# Values estimated by a neural network (not calculations)

I4/mmm In(001) on P4₂/mnm SnO₂(100); ML-r2SCAN+rVV10 (remark: this method failed a lab check); work of separation: 0.94 J/m²
I4/mmm Ba₄Sb₂O(101) on P6₃/mmc MoS₂(0001); ML-r2SCAN+rVV10 (remark: this method failed a lab check); work of separation: 0.52 J/m²
Pbcn Mo₂C(010) on F4̄3m GaAs(110); ML-r2SCAN+rVV10 (remark: this method failed a lab check); work of separation: 2.50 J/m²
Fm3̄m LaS(100) on P6₃/mmc NiSb(101̄0); ML-r2SCAN+rVV10 (remark: this method failed a lab check); work of separation: 1.37 J/m²